Machine-learning estimates for materials that may not exist (not calculations)

Calculations on amorphous 53.9ZnO–33.7GeO$_{2}$–12.4In$_{2}$O$_{3}$ (mol%) with ML-r²SCAN+rVV10 (remark: a learned potential made the glass) yield a formation energy per atom of -1.69 eV/atom.
Calculations on amorphous La$_{48}$Ti$_{33}$B$_{12}$Nb$_{7}$ with ML-DFT (r2SCAN) (remark: a learned potential made the glass) yield a formation energy per atom of 0.13 eV/atom.
Calculations on amorphous 61.1SiO$_{2}$–21.5B$_{2}$O$_{3}$–17.4P$_{2}$O$_{5}$ (mol%) with ML-r²SCAN+rVV10 (remark: a learned potential made the glass) yield a formation energy per atom of -2.64 eV/atom.
With ML-r²SCAN+rVV10, we obtain for amorphous P$_{17}$Te$_{83}$ (remark: a learned potential made the glass) a formation energy per atom of 0.16 eV/atom.
With ML-DFT (r2SCAN), we obtain for amorphous W77Fe23 (remark: a learned potential made the glass) a formation energy per atom of 0.39 eV/atom.
Calculations on amorphous Si56Ti44 oxynitride with 39% N with ML-r²SCAN+rVV10 (remark: a learned potential made the glass) yield a formation energy per atom of -2.31 eV/atom.
With ML-r²SCAN+rVV10, we obtain for amorphous 78.2ZnO–14.9Ga$_{2}$O$_{3}$–6.9SnO$_{2}$ (mol%) (remark: a learned potential made the glass) a formation energy per atom of -1.70 eV/atom.
Calculations on amorphous 81GeO$_{2}$–19MgO (mol%) with ML-r²SCAN+rVV10 (remark: a learned potential made the glass) yield a formation energy per atom of -1.90 eV/atom.
Calculations on amorphous Ag$_{22}$Ge$_{19}$Se$_{45}$Te$_{14}$ with ML-r²SCAN+rVV10 (remark: a learned potential made the glass) yield a formation energy per atom of -0.10 eV/atom.
Calculations on amorphous In59Sn29Mg12 oxide with ML-r²SCAN+rVV10 (remark: a learned potential made the glass) yield a formation energy per atom of -1.88 eV/atom.
With ML-r²SCAN+rVV10, we obtain for amorphous 59.2SiO$_{2}$–29.6La$_{2}$O$_{3}$–11.3Al$_{2}$O$_{3}$ (mol%) (remark: a learned potential made the glass) a formation energy per atom of -3.41 eV/atom.
With ML-r²SCAN+rVV10, we obtain for amorphous Y55Na27Co13Ge5 oxide (remark: a learned potential made the glass) a formation energy per atom of -3.09 eV/atom.
With ML-r²SCAN+rVV10, we obtain for amorphous Si$_{0.83}$Ti$_{0.17}$O$_{0.396}$N$_{1.07}$ (remark: a learned potential made the glass) a formation energy per atom of -1.61 eV/atom.
With ML-r²SCAN+rVV10, we obtain for amorphous 30.1Ta$_{2}$O$_{5}$–43.8HfO$_{2}$–19.2TiO$_{2}$–6.8Nb$_{2}$O$_{5}$ (mol%) (remark: a learned potential made the glass) a formation energy per atom of -3.25 eV/atom.
With ML-r²SCAN+rVV10, we obtain for amorphous Si62B28Mg10 oxide (remark: a learned potential made the glass) a formation energy per atom of -2.84 eV/atom.
Calculations on amorphous 80.2MgO–19.8Al$_{2}$O$_{3}$ (mol%) with ML-r²SCAN+rVV10 (remark: a learned potential made the glass) yield a formation energy per atom of -3.01 eV/atom.
With ML-r²SCAN+rVV10, we obtain for amorphous Ga54Sc35La11 oxide (remark: a learned potential made the glass) a formation energy per atom of -2.84 eV/atom.
With ML-r²SCAN+rVV10, we obtain for amorphous Al40Mg30Si30 oxide (remark: a learned potential made the glass) a formation energy per atom of -3.08 eV/atom.
With ML-r²SCAN+rVV10, we obtain for amorphous Si$_{0.6}$Al$_{0.4}$O$_{0.9}$N$_{0.6}$ (remark: a learned potential made the glass) a formation energy per atom of -2.22 eV/atom.
With ML-r²SCAN+rVV10, we obtain for amorphous Si$_{0.75}$Mg$_{0.25}$O$_{0.263}$N$_{0.991}$ (remark: a learned potential made the glass) a formation energy per atom of -1.49 eV/atom.
Calculations on amorphous Bi$_{56}$As$_{14}$Te$_{24}$S$_{6}$ with ML-r²SCAN+rVV10 (remark: a learned potential made the glass) yield a formation energy per atom of -0.04 eV/atom.
Calculations on amorphous 31.6Sc$_{2}$O$_{3}$–48.7GeO$_{2}$–19.7SrO (mol%) with ML-r²SCAN+rVV10 (remark: a learned potential made the glass) yield a formation energy per atom of -2.91 eV/atom.
With ML-r²SCAN+rVV10, we obtain for amorphous Zn$_{0.89}$Sr$_{0.11}$O$_{0.419}$N$_{0.387}$ (remark: a learned potential made the glass) a formation energy per atom of -0.99 eV/atom.
Calculations on amorphous 88SiO$_{2}$–8GeO$_{2}$–4BaO (mol%) with ML-r²SCAN+rVV10 (remark: a learned potential made the glass) yield a formation energy per atom of -2.89 eV/atom.